Estimates, from a fitted model

Columns: ML-estimated volume modulus [GPa]; ML-estimated thermal conductivity λ [W/mK]
Ta4NbPt3 intermetallic = 270 9.9
TeSbN = 39 3.52
HfTiNbNi intermetallic = 140 13.8
samarium aluminum fluoride (Sm0.96Al0.04F3) = 90 2.60
molybdenum oxide (Mo17O47) = 44 6.6
BiClPbSe2 = 38 0.53
nickel cobalt selenide (NiCoSe2) = 90 10.2
titanium cobalt carbide (TiCoC) [F-43m] = 240 16.6
rhenium boride (Re2B) [P6_3/mmc] = 400 33.7
CaSeCl = 32 1.56
LiK3(RhO3)2 = 51 2.01
Pr2Ti2O7 = 170 1.76
chromium diarsenide = 120 6.4
hafnium vanadium aluminum carbide (HfVAlC) = 170 26.6
rubidium rhenium fluoride (RbReF4) = 28 1.35
Co3Rh = 200 95